These calculated values have been blurred a little, so none is exact

Ge on the Si sublattice and Mg occupying one Si site on neighbouring sites in β-Si3N4 (P63/m) was studied in approximate HSE06 (remark: Ge_Si–Mg_Si(-2) is lower with its parts further apart), where its binding energy of the complex formed via Ge_Si(0) + Mg_Si(-2) → Ge_Si–Mg_Si(-2) equals -0.04 eV. Within approximate HSE06, Li on Ga's site next to S on O's site in β-Ga2O3 is found to have a binding energy (positive if they attract) (Li_Ga(-2) + S_O(0) → Li_Ga–S_O(-2)) of 0.36 eV. La on Hf's site next to a vacancy of O in HfO2 (Pca21) was studied in approximate HSE06, where its binding energy (positive if they attract) (La_Hf(-1) + v_O(0) → La_Hf–v_O(-1)) equals 0.35 eV. A complex of phosphorus at a silicon site and a silicon vacancy in diamond cubic Si was studied in approximate HSE06, where its binding energy at E_F = the valence band's top equals 0.4 eV. C on Ga's site next to Ca on Ga's site in wurtzite GaN was studied in approximate HSE06, where its charge-conserving binding energy for C_Ga(+1) + Ca_Ga(-1) → C_Ga–Ca_Ga(0) equals 1.89 eV. Within approximate HSE06, substitutional Bi on the Ge sublattice paired with interstitial O in diamond-cubic Ge (Fd-3m) is found to have a binding energy for all-neutral constituents of -0.6 eV. Within approximate HSE06, a complex of a B atom occupying a Si site and N on the O site in orthorhombic Si2N2O is found to have a binding energy (attraction positive) for B_Si(-1) + N_O(-1) → B_Si–N_O(-2) of -1.34 eV. Ti substituting for In directly beside Ge at a site normally held by In in bixbyite In2O3 (Ia-3) was studied in approximate HSE06, where its Fermi-level-dependent binding energy at the conduction band's bottom equals -0.29 eV. Within approximate HSE06, lanthanum substituting for zirconium beside hafnium at a zirconium site in monoclinic ZrO2 (remark: the host may rearrange around Hf_Zr–La_Zr(+1); the host may rearrange around La_Zr(+1)) is found to have a binding energy of the complex formed via Hf_Zr(0) + La_Zr(+1) → Hf_Zr–La_Zr(+1) of -0.1 eV. Within approximate HSE06, an Al_Zn substitution next to Sn replacing a Zn atom in wurtzite ZnO is found to have a Fermi-level-dependent binding energy at the conduction band's bottom of -0.1 eV. Within approximate HSE06, Ge on Si's site next to vanadium (V, which isn't a vacancy) on Si's site in 4H-SiC (P63mc) is found to have a pair binding energy (energy released on pairing) for (Ge(Si)-vanadium(Si))¹⁺ formed from Ge(Si)⁰ + vanadium(Si)¹⁺ of 0.32 eV. Within approximate HSE06, a single Sn atom replacing In with S on the As sublattice as its nearest neighbour in CuAu-I ordered InGaAs2 (an ordered alloy) is found to have a binding energy (positive if they attract) (Fermi level at the valence band's top) of -0.62 eV. A single Ta atom replacing Hf immediately neighbouring the La_Zr substitutional defect in HfZrO4 (Pc) (an ordered alloy) was studied in approximate HSE06, where its binding energy (attraction positive) for La_Zr(0) + Ta_Hf(+1) → La_Zr–Ta_Hf(+1) equals 0.39 eV. Y at a site normally held by Zr next to a single O vacancy in zircon-type ZrSiO4 was studied in approximate HSE06, where its defect-pair binding energy for Y_Zr(-1) + v_O(0) → Y_Zr–v_O(-1) equals 0.48 eV. The H interstitial and the Cl-on-Se substitution side by side in 2H-WSe2 was studied in approximate HSE06, where its binding energy (attraction positive) for Cl_Se(+1) + H_i(+1) → Cl_Se–H_i(+2) equals -0.45 eV. Within approximate HSE06, the Hf_In substitutional defect adjacent to the V_O defect in InGaZnO4 (P2/m) (an ordered alloy) is found to have an energy lowering upon pairing, Hf_In(+1) + v_O(0) → Hf_In–v_O(+1) of 0.13 eV. Zr on La's site next to a vacancy of O in hexagonal La2O3 was studied in approximate HSE06, where its binding energy of the pair in charge state +3 equals 0.46 eV. Within approximate HSE06, P on In's site next to P on In's site in zinc-blende InP is found to have a binding energy (positive if they attract) (Fermi level at the conduction band's bottom) of 1.3 eV. Within approximate HSE06, substitutional Al on the Ge site adjacent to one N atom in place of a host O atom in argutite (GeO2) is found to have an energy released by the reaction Al_Ge(-1) + N_O(-1) → Al_Ge–N_O(-2) of -1.1 eV. Within approximate HSE06, the 1NN complex of Mg occupying one Al site with a single Ca atom replacing Al in wurtzite AlN (P63mc) is found to have a binding energy (positive if they attract) (between neutral defects) of 0.25 eV. Within approximate HSE06, the B_Ga-Si_Ga pair in ZB GaAs is found to have a defect-pair binding energy for B_Ga(0) + Si_Ga(+1) → B_Ga–Si_Ga(+1) of -0.07 eV. Within approximate HSE06, carbon on the silicon site paired with a fluorine atom at an interstitial site in zinc-blende SiGe (F-43m) (an ordered alloy) (remark: C_Si–F_i(-1) can rearrange into a lower defect; C_Si(0) can rearrange into a lower defect; F_i can rearrange into a lower defect) is found to have a complex binding energy with E_F at the conduction band's bottom of -0.11 eV. Within approximate HSE06, a single Sn atom replacing Si directly beside Ga substituting for Si in alpha-quartz SiO2 (P3221) is found to have an equilibrium binding energy at mid-gap of 0.12 eV. Zr at an Y site beside Al substituting for Y in bixbyite Y2O3 was studied in approximate HSE06, where its binding energy with the Fermi level at mid-gap equals 0.66 eV.